Machine-learning estimates for possibly hypothetical materials:

Formula; Symmetry; System; Functional; Remark; Result
Er2Mn3Rh4B6; #166; -; ML-r2SCAN; 4f levels left out; predicted band gap 0.00 eV
BaTi4P12; Im-3; -; ML-r2SCAN; -; bulk modulus B 106 GPa
Zr2O(101); #58; -; ML-PBEsol; -; E_vac − EF 3.25 eV
Cu3NiTe8; #148; -; ML-r2SCAN; -; bulk modulus B 61 GPa
Be6Cd6In3Bi; #25; -; ML-r2SCAN; -; plasma frequency 5.61 eV
Ca3In4O8; #139; temperature: 300 K; ML-r2SCAN; -; κ_lat without phonon-isotope scattering 4.8 W/(m·K)
glassy As–Sb–Te–Se (38 at.% As, 23 at.% Sb, 34 at.% Te and 5 at.% Se); -; -; ML-r2SCAN with HSE06's shift; "a learned potential made the glass; this method failed a lab check"; predicted optical band gap (Tauc) 0.63 eV
rhombohedral MoB2-type MoB2(01−12) covered by Ir(111); -; -; ML-r2SCAN+rVV10; this method failed a lab check; W_sep 4.19 J m⁻²
amorphous Si64Sc36 oxide; -; -; ML-r2SCAN; a learned potential made the glass; predicted band gap including tail states 4.31 eV
interface between Nb3Rh and GaN(10-10); -; -; ML-r2SCAN; -; specific interface energy γi 1.24 J m⁻²
Ge3(IO3)2Cl4; #15; -; ML-r2SCAN; -; enthalpy of formation -1.08 eV atom⁻¹
RbLiY2O4; Cmcm; -; ML-HSE06; -; predicted band gap 5.29 eV
CeTe6Br3; #167; temperature: 300 K; ML-r2SCAN+rVV10; -; κ_lat without phonon-isotope scattering 0.55 W/(m·K)
ordered In0.875Ga0.125P; #216; neutral Ga monovacancy, μ_Ga at the Ga-rich limit; ML-r2SCAN+rVV10; -; formation enthalpy 4.69 eV
R-3m Bi(01-12) on a C2/c LaNbO4(010) substrate; -; -; ML-r2SCAN+rVV10 with HSE06 band edges; this method failed a lab check; electron Schottky barrier 1.33 eV
interface between NiAl and SiGe(110); -; -; ML-r2SCAN with HSE06 band edges; this method failed a lab check; electron Schottky barrier 0.63 eV
CaBe2N2; #140; -; ML-r2SCAN; -; high-frequency dielectric constant ε∞ (r2SCAN) 4.61
Mn6HgBiP9; #156; -; ML-rev-vdW-DF2; -; predicted band gap 0.00 eV
Y2S3; Fddd; -; ML-r2SCAN; -; high-frequency dielectric constant 5.41
Pm-3m SrTiO3(110) on top of P-3m1 BaMg2Sb2(10-11); -; -; ML-r2SCAN+rVV10 with HSE06 band edges; -; barrier height for holes going from the film to the substrate -3.31 eV
Nd3Ge4Si4(101); #71; -; ML-r2SCAN; -; adsorption energy of NH3 calculated with the r²SCAN functional -0.84 eV
Ca2CoSbO6; #12; -; ML-r2SCAN+U; -; effective mass of electrons 14.1 m0
KNbO3/BaxCa1−xHfO3 (x = 0.5) interface on a (001) Ba0.5Pb0.5Hf0.75Sn0.25O3 substrate; -; -; an ML model of a dielectric-dependent hybrid + spin-orbit coupling; this method failed a lab check; barrier height for electrons going from the first layer to the second layer 2.65 eV
a-Mg0.7Hf0.3O1.3 deposited on 4H-SiC; -; -; ML-r2SCAN with hybrid band edges; "a learned potential made the glass; this method failed a lab check"; electron barrier height 0.35 eV